Neural-network predictions (not simulated directly)

Task: estimate the ML-r2SCAN meta-GGA result for cubic AlCu₄Sc (space group F4̄3m, no. 216) (remark: without LO-TO splitting).
Answer: maximum zone-center phonon frequency (no LO-TO splitting) 335 cm-1

Task: estimate the ML-r2SCAN+rVV10 result for monoclinic Ba₄AsRuSe₄O (space group P2₁, no. 4) (remark: without LO-TO splitting).
Answer: maximum zone-center phonon frequency (no LO-TO splitting) 516 cm-1

Q: What does ML-r2SCAN+U+rVV10 give for tetragonal WK₂I₆ (space group I4/m, no. 87) (remark: without LO-TO splitting)?
A: The maximum zone-center phonon frequency (no LO-TO splitting) is 175 cm-1.

Task: estimate the ML-r2SCAN+U result for orthorhombic NiBaCl₄ (space group Cmc2₁, no. 36) (remark: without LO-TO splitting).
Answer: maximum zone-center phonon frequency (no LO-TO splitting) 300 cm-1

Q: What does ML-r2SCAN meta-GGA give for monoclinic W₂Fe₂O₉ (space group P2₁/m, no. 11) (remark: without LO-TO splitting)?
A: The maximum zone-center phonon frequency (no LO-TO splitting) is 966 cm-1.

Q: What does ML-r2SCAN meta-GGA give for rhombohedral Nb₃C₃Sb (space group R3m, no. 160) (remark: without LO-TO splitting)?
A: The maximum zone-center phonon frequency (no LO-TO splitting) is 683 cm-1.

Task: estimate the ML-r2SCAN+U result for rhombohedral Sr₆InCrB₆O₁₈ (space group R3̄, no. 148) (remark: without LO-TO splitting).
Answer: maximum zone-center phonon frequency (no LO-TO splitting) 1343 cm-1

Q: What does ML-r2SCAN+rVV10 give for Ca2P7Cl (space group P21/m) (remark: without LO-TO splitting)?
A: The maximum zone-center phonon frequency (no LO-TO splitting) is 475 cm-1.

Q: What does ML-r2SCAN meta-GGA give for LaGa3(BO3)4 (space group C2/c) (remark: without LO-TO splitting)?
A: The maximum zone-center phonon frequency (no LO-TO splitting) is 1377 cm-1.

Task: estimate the ML-r2SCAN meta-GGA result for tetragonal nickel selenate (space group I4₁/a, no. 88) (remark: without LO-TO splitting).
Answer: maximum zone-center phonon frequency (no LO-TO splitting) 887 cm-1

Q: What does ML-r2SCANh give for orthorhombic SnMgAs₂ (space group Pna2₁, no. 33) (remark: without LO-TO splitting)?
A: The maximum zone-center phonon frequency (no LO-TO splitting) is 291 cm-1.

Q: What does ML-r2SCAN+rVV10 give for monoclinic LiSbBr₄ (space group P2/m, no. 10) (remark: without LO-TO splitting)?
A: The maximum zone-center phonon frequency (no LO-TO splitting) is 269 cm-1.